Surrogate-model predictions for real and hypothetical materials (not calculations):

Fddd RuAl2(111) on Pnma SrGd2O4(001)
functional: ML-r²SCAN+rVV10 with HSE06 band edges
remark: 4f levels left out
valence band offset ΔEv (positive if lower in SrGd2O4): 4.02 eV

Pnma P2O5(100) on P-4m2 InGaAs2(001) [zincblende (100)]
functional: ML-r²SCAN+rVV10 with HSE06 band edges
valence band offset ΔEv (positive if lower in InGaAs2): -6.63 eV

GeSb2Te4 (0001) grown on B6P (10-11)
functional: ML-r²SCAN+rVV10 with HSE06 band edges
valence band offset ΔEv (positive if lower in B6P): 1.77 eV

Pm-3m K3OI(100) on I-42d CuAlSe2(110)
functional: ML-r²SCAN+rVV10 with HSE06 band edges
valence band offset ΔEv (positive if lower in CuAlSe2): 0.59 eV